Surrogate-model predictions

Q: What does ML-predicted r²SCAN+rVV10 give for CdF2(111) covered by Ir(001) (remark: this method failed a lab check: a work of adhesion's change between two substrates)?
A: The interfacial work of separation is 0.89 J/m2.

Q: What does ML-predicted r²SCAN+rVV10 give for PrH2(111) grown on IrO2(101)?
A: The interfacial work of separation is 3.76 J/m2.

Q: What does ML-predicted r²SCAN+rVV10 give for Fm-3m ZrN(100) on Pnma MoGe2(101)?
A: The interfacial work of separation is 2.38 J/m2.

Task: estimate the ML-predicted r²SCAN+rVV10 result for OsSb2(101) grown on NaLuS2(0001).
Answer: interfacial work of separation 0.49 J/m2

Task: estimate the ML-predicted r²SCAN+rVV10 result for Fm-3m TiC(100) on Fd-3m Ti2C(111).
Answer: interfacial work of separation 4.37 J/m2

Q: What does ML-predicted r²SCAN+rVV10 give for Pd(110) grown on Pd3B(010)?
A: The interfacial work of separation is 3.3 J/m2.

Task: estimate the ML-predicted r²SCAN+rVV10 result for I4/mmm NbPd3(101) on Cmcm Hf3AlN(001).
Answer: interfacial work of separation 3.97 J/m2

Task: estimate the ML-predicted r²SCAN+rVV10 result for BiTaO4(010) grown on Sr2PdO3(001).
Answer: interfacial work of separation 0.47 J/m2